Properties predicted by machine learning

[ML-r²SCAN+U+rVV10] Cd2MnPuO6(01-12) surface (R-3, rhombohedral): VBM depth below vacuum = 5.5 eV
[ML-r²SCAN+rVV10] IrSbS(011) surface (P21/c, monoclinic): VBM depth below vacuum = 5.1 eV
[ML-r2SCAN] SrRuO3(O2) (P21/m, monoclinic), (101)-oriented surface: VBM depth below vacuum = 6.5 eV
[ML-r2SCAN] K2Cu2NpS4(131) surface (C2/m, monoclinic): VBM depth below vacuum = 3.9 eV